Estimated by a model fitted to DFT

[ML-estimated HSE06] monoclinic hafnium dioxide (P2₁/c), As-Cu pair (As_O–Cuᵢ) (remark: shallow levels aren't counted): (5+/4+) charge transition level above the VBM = 1.49 eV